Learned estimates of DFT results for possibly hypothetical materials.

formula  symmetry  case  theory  remark  result
amorphous La2O3-SiO2-Y2O3 (38.9 mol% La2O3 and 13.7 mol% Y2O3, balance SiO2)  -  -  ML-r2SCAN  a learned potential made the glass  per-atom formation energy -3.47 eV/atom
cubic BaMgTe2O6 (100) surface  Pa-3, No. 205  -  ML-r2SCAN+rVV10  -  surface energy σ 0.63 J/m2
triclinic InTi2Sr15O13  P-1, No. 2  -  ML-r2SCAN+rVV10  -  estimated band gap 0.00 eV
HfPdNi4  F-43m  (210) surface  ML-r2SCAN  -  surface energy σ 2.50 J/m2
film of ZrAl3 on ZnO(0001)  -  -  ML-r2SCAN with HSE06 band edges  this method failed a lab check  electron barrier height -0.76 eV
orthorhombic PbAl2O4  Ama2, No. 40  -  ML-r2SCAN  -  electronic contribution to the dielectric constant 3.45
tetragonal Au2CaO4  I4_1/a, No. 88  molybdenum dopant on an oxygen site (Mo_O)  ML-r2SCAN with HSE06 band edges  further charges may be stable  (-1/0) defect level above the top of the valence band 2.63 eV
monoclinic In3NiSc8  Cm, No. 8  -  ML-r2SCAN  -  shear modulus G 37.0 GPa
rhombohedral MnCaTe2 (10-11) surface  R-3m, No. 166  -  ML-r2SCAN  -  IP 4.71 eV
rhombohedral Be4GeSiSe4  R3m, No. 160  interstitial germanium diffusion, ion charge: 1, path: the easiest  ML-HSE06 on a learned potential's paths  -  E_mig 0.50 eV
monolayer HfSe2 on Mo(110)  -  -  ML-r2SCAN+rVV10  -  Wad (unrelaxed) 1.57 J/m2
orthorhombic MgGe2O5  Cmcm, No. 63  interstitial germanium (Ge_i), under the most favorable growth conditions for the defect  ML-r2SCAN with HSE06 band edges  further charges may be stable  formation energy ΔEf with the Fermi level at the center of the bandgap 0.66 eV
La2Al2SnGe2  P-6  -  ML-r2SCAN, quasi-harmonic to first order  -  average linear CTE at 300 K (r2SCAN) 12.6 ppm/K
melt-quenched amorphous Ge21Se51Si24Te4  -  -  ML-r2SCAN+D3  a learned potential made the glass  estimated band gap (tail states excluded) 1.77 eV
monoclinic Zn2SnSiSe4  P2_1/c, No. 14  -  ML-HSE06 with spin-orbit coupling  -  estimated band gap 1.93 eV
rhombohedral ThLiO2  R-3m, No. 166  -  ML-r2SCAN  -  formation energy from the elements -2.89 eV/atom
KTa0.5Nb0.5O3/KNbO3 heterojunction (substrate: Na0.5Ag0.5SbO3(001))  -  -  an ML model of a dielectric-dependent hybrid with spin–orbit coupling  this method failed a lab check  band offset VBM(KTa0.5Nb0.5O3) − VBM(KNbO3) -0.08 eV
Sc17Ga7Ge9  P-62m  Ge migration by the vacancy mechanism, path: the easiest  ML-r2SCAN on a learned potential's paths  -  E_mig 1.82 eV
Nd3BC3  Cmcm  (100) surface  ML-r2SCAN  -  WF 2.60 eV
rhombohedral Sb2Te2S (01-18) surface  R-3m, No. 166  from the bulk band edges  ML-HSE06  -  IP 4.64 eV
ScCu2Ga on H-terminated diamond(001)  -  -  ML-r2SCAN  -  γ_int 1.36 J/m2
GaSeCl  Pnnm  Cl vacancy  ML-HSE06  further charges may be stable  (0/+1) defect level above the top of the valence band 2.07 eV
PbHfO3/Ba0.5Sr0.5ZrO3 on KNbO3(001)  -  -  an ML model of a dielectric-dependent hybrid with spin–orbit coupling  this method failed a lab check  band offset VBM(PbHfO3) − VBM(Ba0.5Sr0.5ZrO3) 1.12 eV
Pnma Nb2C(201) on F-43m CdTe(110)  -  -  ML-r2SCAN+rVV10 with HSE06 band edges  this method failed a lab check  electron barrier height 0.00 eV
melt-quenched amorphous Y0.51Zr0.34Hf0.15O1.745  -  -  ML-r2SCAN with HSE06's shift  a learned potential made the glass; this method failed a lab check  estimated Tauc band gap 5.29 eV
TiN(001)/LiGaO2(100) interface  -  -  ML-r2SCAN+rVV10  this method failed a lab check  ideal work of separation 1.96 J/m2
tetragonal BeMgSe2  P-4m2, No. 115  -  ML-r2SCAN  -  shear modulus G 28.8 GPa
film of ErBi on ZnTe(001)  -  -  ML-r2SCAN  -  γ_int -0.17 J/m2
tetragonal YS4  P4/mcc, No. 124  -  ML-PBEsol with spin–orbit coupling  -  ρ(300 K) 47 μΩ·cm
triclinic Ca3Ba2B14  P1, No. 1  -  ML-r2SCAN  -  shear modulus G 63 GPa
amorphous Sb18As18Se40Te24  -  -  ML-HSE06  a learned potential made the glass  estimated band gap (tail states excluded) 1.60 eV
monoclinic Cu9Tb2Si3 (11-1) surface  C2/c, No. 15  -  ML-r2SCAN  -  surface energy σ 1.59 J/m2